Machine-learning estimates, not calculations

When N on O's site next to Sc on Ga's site in InGaZnO4 [P2/m] (an ordered alloy) is calculated with ML-predicted HSE06 (remark: shallow levels aren't counted), the (5+/4+) charge transition level above the VBM is 0.24 eV.